# Predictions of a model fitted to DFT for real and hypothetical materials (not first-principles results)

K4PdSi2O7 (P-1)
functional: ML-r²SCAN+SOC
spin splitting ΔCB: 0.0 meV

SrGd2NiO5 (Cc, monoclinic)
functional: ML-r²SCAN+U
E(VB) − E(VB−1) in the spin channel of the valence-band maximum: 0.189 eV